README: all listed values are machine-learned estimates of what the stated method would give and should not be cited as calculations or measurements. Some random noise has been added.

The short answer is that the estimated r²SCAN+rVV10 work of separation for Al(111)/tetragonal zirconia-type HfO₂(101) with N at a coverage of 0.57 ML between film and substrate (remark: this method failed a lab check: a work of adhesion's change between two substrates) is 2.6 J m-2.
In the case of the La(001)/YF₃(010) junction incorporating 12.0 B atoms per square nanometre (remark: not checked against measurements), the relaxed work of separation from estimated r²SCAN is 0.82 J m-2.
For a system consisting of a film of In(101) on B-terminated VB₂(0001) with C at a dose of 8.6e14 cm^-2 at the interface (remark: this method has passed no lab check, and failed one on pairs that react), the estimated r²SCAN+rVV10 relaxed adhesion energy (work per area to split the interface, minimized over which surface keeps the impurity) is 1.1 J m-2.
Within estimated r²SCAN, the work of adhesion (energy per area to part the interface into relaxed surfaces, leaving the impurity where the energy is lower) for a film of Pb(111) on Si-terminated RuSi(111) with 8.8 Mg atoms per square nanometre at the interface (remark: not checked against measurements) comes to 1.1 J m-2.
Our estimated r²SCAN+rVV10 estimate of the separation energy per unit area (after relaxation, impurity kept on the side that minimizes the energy) for the Ba(110)/Zr-terminated ZrB₂(0001) interface after the addition of 1.33 ML of Zr (remark: this method has passed no lab check, and failed one on pairs that react) is 1.6 J m-2.
Question: For a layer of W(110) on a substrate of quartz-type SiO₂(0001) with an amount of S equivalent to 0.55 ML sandwiched between them (remark: this method failed a lab check: a work of adhesion's change between two substrates), what is the work of adhesion (energy per area to part the interface into relaxed surfaces, leaving the impurity where the energy is lower) in estimated r²SCAN+rVV10? Answer: about 0.40 J m-2.
Next is Cd(0001) on B-terminated Ta₂B(001) with 0.38 ML of O between them (remark: not checked against measurements), where estimated r²SCAN puts the work of separation (relaxed, with the impurity staying on whichever surface gives the lower energy) at 0.6 J m-2.
The estimated r²SCAN+rVV10 functional places the relaxed separation work for La(111) on HfC(001) with H at a coverage of 0.71 ML between them (remark: this method has passed no lab check, and failed one on pairs that react) at 2.0 J m-2.
Question: For PdCoO₂(011̄2) coated with Co(0001), with 8.7e14 C atoms per square centimetre at the boundary (remark: this method has passed no lab check, and failed one on pairs that react), what is the work of separation in estimated r²SCAN+rVV10? Answer: 1.7 J m-2.
The estimated r²SCAN+rVV10 result for the relaxed interfacial work of separation of Au(001) on Nb₂C(011̄2) with Mn at an areal density of 4.3 nm^-2 trapped beneath the film (remark: this method has passed no lab check, and failed one on pairs that react) is 3.80 J m-2.
The film-substrate work of separation (including relaxation, with the impurity remaining on the surface where it is more stable) that estimated r²SCAN+rVV10 assigns to Co(0001)/ZrSiO₄(100) with S at a dose of 7.6e14 cm^-2 between film and substrate (remark: this method failed a lab check: a work of adhesion's change between two substrates) is 0.4 J m-2.
The estimated r²SCAN prediction for the work of adhesion (energy per area to part the interface into relaxed surfaces, leaving the impurity where the energy is lower) of Sc₂O₃(110) coated with Ba(110), with a sheet density of 6.6e14 C atoms per cm² at the boundary (remark: not checked against measurements) is about 0.3 J m-2.
The short answer is that the estimated r²SCAN+rVV10 work of separation for the Ir(001)-on-YVO₄(100) interface carrying 2.2 atoms of Al per square nanometre (remark: this method failed a lab check: a work of adhesion's change between two substrates) is about 1.2 J m-2.
At the estimated r²SCAN level, the work of separation for the CuAu(101)/Ta₂Si(112) interface after the addition of P at a coverage of 1/3 ML (remark: not checked against measurements) is 1.22 J m-2.
Our estimated r²SCAN estimate of the relaxed work of adhesion for the interface between Rh(001) and ScPO₄(100) containing 10.5 atoms of O per square nanometre (remark: not checked against measurements) is about 0.2 J m-2.
